Output of a DFT surrogate for materials that may not exist (not calculations):

Crystal & Functional & Remark & Result \\
\hline
Pm-3m ScAl3(110) on Cmcm InVO4(112) & ML-r2SCAN+rVV10 with HSE06 band edges & this method failed a lab check & electron barrier height 0.75 eV \\
hexagonal WSe$_{2}$(0001) with an α-ZnAl$_{2}$S$_{4}$(111) overlayer & ML-r2SCAN+rVV10 & this method failed a lab check & separation work 0.51 J/m² \\